Machine-learning estimates, not calculations

Im-3m Li(100) on P63mc MgTe(11-20) by ML-r2SCAN+rVV10 (remark: this method failed a lab check: work of separation) -> ideal work of separation (W_sep) 0.78 J/m2
cubic beryllium sulfide (111)B deposited on cubic lithium sulfide (111) by ML-r2SCAN+rVV10 -> ideal work of separation (W_sep) 0.86 J/m2
film of calcium(001) on baddeleyite-type zirconia(−111) by ML-r2SCAN+rVV10 (remark: this method failed a lab check: a work of adhesion's change between two substrates) -> separation work 1.31 J/m2
Cmcm KCuO2(110) on 4H SiC(0001)A by ML-r2SCAN+rVV10 -> ideal work of separation (W_sep) 3.11 J/m2
hexagonal scandium diboride (0001) deposited on tetragonal NbBO4(100) by ML-r2SCAN+rVV10 (remark: this method failed a lab check: work of separation) -> ideal work of separation (W_sep) 3.51 J/m2
P63/mmc ZrNi3(0001) on R-3c LaAlO3(0001) by ML-r2SCAN+rVV10 (remark: this method failed a lab check: work of separation) -> ideal work of separation (W_sep) 1.65 J/m2
trigonal Ti6O(10-10) deposited on cubic HfMo2(111) by ML-r2SCAN+rVV10 -> ideal work of separation (W_sep) 5.18 J/m2
rhombohedral PtTe(0001) deposited on tetragonal MnPd(110) by ML-r2SCAN+rVV10 -> ideal work of separation (W_sep) 1.64 J/m2
tetragonal SrGa4(112) deposited on cubic ScNiSb(110) by ML-r2SCAN+rVV10 (remark: this method failed a lab check: work of separation) -> ideal work of separation (W_sep) 1.79 J/m2
hexagonal Mo2GaC(10-12) deposited on orthorhombic thallium(III) fluoride (010) by ML-r2SCAN+rVV10 (remark: this method failed a lab check: work of separation) -> ideal work of separation (W_sep) 2.96 J/m2
tetragonal cobalt distannide (100) deposited on orthorhombic calcium chloride (100) by ML-r2SCAN+rVV10 (remark: this method failed a lab check: work of separation) -> ideal work of separation (W_sep) 0.22 J/m2
tetragonal tantalum phosphide (101) deposited on rhombohedral cadmium cyanamide (11-20) by ML-r2SCAN+rVV10 (remark: this method failed a lab check: work of separation) -> ideal work of separation (W_sep) 1.26 J/m2